The numbers that follow are not calculations or measurements: all are machine-learned estimates of what the specified method would give. Some random noise has been added.

ML-estimated HSE06 predicts the binding energy (neutral pair from neutral constituents, positive = bound) for oxygen incorporated on the arsenic sublattice paired with boron in an interstitial position in CuAu-I ordered In0.5Ga0.5As (P-4m2, No. 115, alloy in an ordered configuration) to be about 2.90 eV.
The ML-estimated HSE06 result for the E<sub>bind</sub> for neutral defects (energy cost of separating the pair) of the Ba<sub>Si</sub>-Au<sub>i</sub> associate in elemental silicon (Si) is about 2.1 eV.
Going by ML-estimated HSE06, the binding energy (positive if they attract) (between neutral defects) for the Mn_Si-Feᵢ associate in 4H-silicon carbide should be 3.5 eV.
Checked the ML-estimated HSE06 binding energy (cost of moving the two defects far apart, all species neutral) for the nearest-neighbour pair of a single nickel adatom and an added palladium atom on top of the layer in monolayer MoSe2 and got 1.37 eV.
ML-estimated r2SCAN interfacial segregation energy for the Sb_Si substitutional defect at the boundary between Si (111) and a film of CaGe2 (CaSi2 type) (remark: an idealized interface): about -0.6 eV.
Checked the ML-estimated HSE06 interstitial trapping energy for the complex formed when an extra nitrogen atom between lattice sites joins the vacancy-dopant cluster S2V in diamond-cubic Ge (Fd-3m) (remark: all defects neutral) and got 2.5 eV.
When an Y–S defect pair (Y_Si–S_i) in zincblende Si0.5Ge0.5 (alloy with ordered site occupancy) is treated with ML-estimated HSE06, the association energy for neutral pair from neutral constituents (positive = bound) is about 1.9 eV.
ML-estimated HSE06 | the first-neighbour pair formed by the lanthanum-on-W substitution and the palladium-on-W substitution in monolayer WS2 | association energy (energy released on pairing, with all species neutral) | about 1.3 eV
This section concerns an overlayer of Bi (0001) on fluorite-structured ThO2 (111) with chlorine impurities at 3.3e14 cm⁻² at the buried interface (remark: this method failed a lab check: a work of adhesion's change between two substrates), whose relaxed separation work in ML-estimated r2SCAN+rVV10 is 0.4 J/m^2.
